Cu5Pd6Mg (Cmmm, no. 65) by ML-DFT-r2SCAN => bulk modulus 161 GPa
BaLiAs (Pnma, no. 62) by ML-DFT-r2SCAN => bulk modulus 35.2 GPa
Ga4Zn3La (P4/mmm, no. 123) by ML-DFT-r2SCAN => bulk modulus 78 GPa
AgMn2Ti3 (P4/mmm, no. 123) by ML-DFT-r2SCAN => bulk modulus 101 GPa